At the ML-r2SCAN with HSE06's shift level, amorphous Zr16Si13As4Se67 (remark: a learned potential made the glass; this method failed a lab check) shows an estimated optical band gap Eg from the Tauc plot of 1.84 eV.
According to ML-r2SCAN+rVV10, P63/mmc ZrNi3(10-10) on P-3m1 TiTe2(0001) (remark: this method failed a lab check) has a W_sep of 1.76 J/m².
According to ML-r2SCAN+rVV10, YAg(100) [Pm-3m]/SrNbO3(010) [Pnma] (remark: this method failed a lab check) has a W_sep of 2.60 J/m².
According to ML-r2SCAN+rVV10 with HSE06 band edges, a fluorine-for-tellurium substitution in Ag2ZnSiTe4 (space group I-4) (at the defect's most favorable μ limit) (remark: further charges may be stable) has a defect formation energy at mid-gap of 2.00 eV.
At the ML-r2SCAN+rVV10 level, GeSe(100) [Pnma]/CsS(010) [Immm] (remark: this method failed a lab check) shows a W_sep of 0.34 J/m².
At the ML-RPBE level, intermetallic Ru2Tb2Ni15(10-14) surface (space group R-3m) shows a CH3 adsorption energy using the revised PBE functional of Hammer, Hansen and Nørskov of 0.31 eV.
According to ML-r2SCAN+rVV10, C6H4PbS2 (space group P21/c) has a me* of 0.77 m0.
At the ML-r2SCAN, quasi-harmonic to first order level, intermetallic UNiIr2 (space group Cmcm) shows a direction-averaged linear expansion coefficient αL(300 K) computed with the r2SCAN functional of 8.5 ×10⁻⁶ K⁻¹.
According to an ML model of a learned potential, amorphous Ge26Sb28Te18Se28 (at.%) has a volumetric mass density of 5.32 g/cc.
According to ML-r2SCAN+rVV10, Fr3GeS3 (space group C2/m) has a bulk modulus of 19.8 GPa.
According to ML-r²SCAN, amorphous (Al2O3)0.373(Ta2O5)0.214(SiO2)0.413 (remark: a learned potential made the glass) has an E_form of -3.01 eV/atom.
According to ML-r2SCAN+rVV10, amorphous Si5W82S13 (remark: a learned potential made the glass) has a volumetric mass density of 16.04 g/cc.